All results below come from a machine-learned surrogate that estimates what the named method would give; none is a calculation or measurement. Some random noise has been added.

At the surrogate r2SCAN level, the segregation energy (energy change on moving the dopant from inside the semiconductor to its most stable interface site) for an interstitial Co atom sitting between the ReSi film and the Si(111) surface (remark: an idealized interface) is -1.80 eV.
Note on one C atom in an interstitial position at an interface site in the ZrGe2/SiGe(110) stack (remark: an idealized interface): best-site segregation energy with surrogate r2SCAN is about -2.4 eV.
Modelling an adsorbed B atom adjacent to a vacancy left by a missing W atom in single-layer WS2 with surrogate HSE06, one finds that the neutral-pair binding energy (positive when the pair is more stable than its separate neutral parts) is 4.66 eV.
At the surrogate HSE06 level, the complex binding energy for neutral defects (positive means attraction) for a nearest-neighbor Bi(Si)–Na(i) pair in diamond cubic Si is 0.3 eV.
Here the full dissociation energy (cost of separating the cluster into a vacancy and individual dopants, all neutral) for a monovacancy with one Ga and two S substituted in its first shell in Ge is given by surrogate HSE06 as 4.9 eV.
When F on O's site next to interstitial Ti in ZrSiO4 (I41/amd) is treated with surrogate HSE06, the binding energy (positive if they attract) (between neutral defects) is about -0.6 eV.
The surrogate HSE06 value of the binding energy (positive if they attract) (between neutral defects) for an Ag–N defect pair (Ag$_{i}$–N$_{Si}$) in diamond cubic Si is 1.3 eV.
We consider an interstitial Na atom at the buried interface of TaGe2-covered Si(100) (remark: an idealized interface), for which the surrogate r2SCAN dopant segregation energy (best interface site relative to the semiconductor interior, negative if the interface is preferred) is about -1.3 eV.
Surrogate HSE06 | H at a substitutional site complexed with Mo at an interstitial site (H(Ge)–Moᵢ) in diamond-cubic Ge | binding energy for neutral pair from neutral constituents (positive = bound) | 2.2 eV
Applied to the vacancy-centred TeBV cluster in diamond cubic Si (No. 227), surrogate HSE06 gives the total binding energy (energy released on assembling the neutral cluster from isolated neutral defects) as 3.68 eV.
For a system consisting of the Sb(0001)/W2B(101) (CuAl2 type) stack with F impurities at 7.9e14 cm⁻² between the layers (remark: this method has passed no lab check, and failed one on pairs that react), the surrogate r2SCAN+rVV10 relaxed adhesion energy (work per area to split the interface, minimized over which surface keeps the impurity) is 0.4 J/m².
What does surrogate HSE06 give for the binding energy (positive if they attract) (between neutral defects) of Cu on Si's site next to interstitial Nb in diamond cubic Si (Fd-3m)? 2.4 eV.
If surrogate r2SCAN is used for one Na atom in an interstitial position at an interface site in the LaSe (relaxed from COD 1539378)/Si(111) stack (remark: an idealized interface), the resulting interfacial dopant segregation energy is -2.48 eV.
Surrogate r2SCAN | the In_Si substitutional defect sitting between the a-Y0.8Al0.2O1.5 film and the Si(100) surface (remark: an idealized interface; a learned potential made the glass) | solute segregation energy (energy with the dopant at its preferred interface site less that with it in the semiconductor) | -0.2 eV
Method: surrogate HSE06; property: binding energy Eb (positive means attraction) for neutral defects; structure: silicon-site palladium adjacent to silicon-site gold in zinc-blende Si0.5Ge0.5 (#216, atomically ordered alloy); value: about 0.63 eV.
